Surrogate-model predictions

fcc silver(100) deposited on trigonal tantalum hemicarbide (10-10); ML-estimated r²SCAN+rVV10; work of separation 3.2 J/m²
orthorhombic scandium monosilicide (010) deposited on monoclinic xenon tetrafluoride (10-2); ML-estimated r²SCAN+rVV10 (remark: this method failed a lab check: work of separation); work of separation 8 J/m²
pyrochlore bismuth ruthenate (110) deposited on cubic strontium fluoride (110); ML-estimated r²SCAN+rVV10 (remark: this method failed a lab check: work of separation); work of separation 0.8 J/m²
tin selenide (100) [Pnma] deposited on orthorhombic barium hydride (001); ML-estimated r²SCAN+rVV10; work of separation 0.5 J/m²
tetragonal copper dialuminide (211) deposited on trigonal titanium ditelluride (0001); ML-estimated r²SCAN+rVV10; work of separation 0.8 J/m²
cubic HfW2(100) deposited on cubic potassium bromide (100); ML-estimated r²SCAN+rVV10 (remark: this method failed a lab check: work of separation); work of separation 0.7 J/m²
cubic lanthanum dihydride (110) deposited on cubic sodium selenide (110); ML-estimated r²SCAN+rVV10 (remark: this method failed a lab check: work of separation); work of separation 0.6 J/m²
orthorhombic bismuth trifluoride (010) deposited on PbFCl-type barium hydride bromide (001); ML-estimated r²SCAN+rVV10; work of separation 0.5 J/m²